Learned estimates of DFT results for possibly hypothetical materials (not simulated directly).

orthorhombic AuLa2Ni8Pd in Cmmm, orthorhombic / ML-r2SCAN / compression modulus: 141 GPa
cubic ordered Cs4Te0.5S0.5 in Fm-3m, cubic / ML-r²SCAN+rVV10 / compression modulus: 8.4 GPa